| crystal | symmetry | method | hole eff. mass [m0] |
|---|---|---|---|
| KAlO2 | Cc | ML-r²SCAN | 3.8 |